{"formula": "lithium in gold at 850 K", "xc": "ML-DFT-r2SCAN", "free energy of segregation to grain boundaries [eV]": -0.1}
{"formula": "K in Ag at 650 K", "xc": "ML-DFT-r2SCAN", "free energy of segregation to grain boundaries [eV]": -0.8}
{"formula": "strontium in silver at 850 K", "xc": "ML-DFT-r2SCAN", "free energy of segregation to grain boundaries [eV]": -0.8}
{"formula": "Li in Ti at 900 K", "xc": "ML-DFT-r2SCAN", "free energy of segregation to grain boundaries [eV]": -0.2}
{"formula": "manganese in silver at 550 K", "xc": "ML-DFT-r2SCAN", "free energy of segregation to grain boundaries [eV]": 0.0}
{"formula": "beryllium in aluminum at 800 K", "xc": "ML-DFT-r2SCAN", "free energy of segregation to grain boundaries [eV]": -0.4}
{"formula": "bromine in copper at 650 K", "xc": "ML-DFT-r2SCAN", "free energy of segregation to grain boundaries [eV]": -1.1}
{"formula": "yttrium in nickel at 450 K", "xc": "ML-DFT-r2SCAN", "free energy of segregation to grain boundaries [eV]": -1.7}
{"formula": "Mn in Cu at 450 K", "xc": "ML-DFT-r2SCAN", "free energy of segregation to grain boundaries [eV]": -0.2}
{"formula": "tellurium in iridium at 900 K", "xc": "ML-DFT-r2SCAN", "free energy of segregation to grain boundaries [eV]": -1.3}
{"formula": "K in W at 450 K", "xc": "ML-DFT-r2SCAN", "free energy of segregation to grain boundaries [eV]": -2.7}
{"formula": "thallium in titanium at 750 K", "xc": "ML-DFT-r2SCAN", "free energy of segregation to grain boundaries [eV]": -0.3}